Estimated by a model fitted to DFT

Compound  Space group  System  Method  Remark  Result
o-HfO2  Pca21, no. 29  (Ti_Hf–P_Hf) defect complex  surrogate HSE06  shallow levels aren't counted  (3+/2+) thermodynamic transition level below the conduction band edge 5.62 eV
3C-SiC  F-43m  Be on Si's site next to S on Si's site  surrogate HSE06  -  association energy for Be_Si (q = -1) + S_Si (q = +2) -> (Be_Si-S_Si) (q = +1) (energy cost of separating the pair) 1.23 eV
wurtzite GaN  P63mc, no. 186  (Ti_Ga–Ge_Ga) defect complex  estimated HSE06  -  association energy for neutral pair from neutral constituents (energy cost of separating the pair) 0.04 eV